## amorphous In56Zn23As11Zr10 oxide
ML-r²SCAN+rVV10 results
remark: a learned potential made the glass
dens.: 6.21 g/cc

## a-Mg8N6Sb54Se32
ML-r²SCAN+rVV10 results
remark: a learned potential made the glass
dens.: 5.41 g/cc

## a-Sc0.45Al0.4Sr0.15O1.425
ML-r²SCAN+rVV10 results
remark: a learned potential made the glass
dens.: 3.64 g/cc

## a-In0.63Si0.23P0.14O1.755
ML-r²SCAN+rVV10 results
remark: a learned potential made the glass
dens.: 5.20 g/cc

## a-Al0.71Si0.25Ta0.04O1.665
ML-r²SCAN+rVV10 results
remark: a learned potential made the glass
dens.: 3.20 g/cc

## a-Sn0.58Al0.23Zn0.14Hf0.05O1.745
ML-r²SCAN+rVV10 results
remark: a learned potential made the glass
dens.: 6.07 g/cc

## amorphous La60Ta36Ni4
ML-DFT (r2SCAN) results
remark: a learned potential made the glass
dens.: 8.71 g/cc

## a-Si38Y62
ML-DFT (r2SCAN) results
remark: a learned potential made the glass
dens.: 4.31 g/cc